A fitted model's guesses for known or invented materials (not calculations)

AgCu2Ga4 (P4/mmm, No. 123) by ML-DFT (PBEsol) -> ρ(300 K) 8.1 uOhm cm
single-layer SnO supported on Ir(110) by ML-r²SCAN+rVV10 with HSE06 band edges (remark: this method failed a lab check) -> electron barrier height 2.10 eV